Output of a DFT surrogate for possibly hypothetical materials

ML-r²SCAN run on tetragonal Tm5Ge2Si (I4/mcm) finished: mass density = 8.99 g/cm^3